ZnInAlO$_{4}$ (Cmcm), lithium-for-zinc substitution (Li$_{Zn}$)
functional: ML-DD-RSH-CAM
remark: further charges may be stable
(0/-1) thermodynamic transition level above the valence band edge: 2.23 eV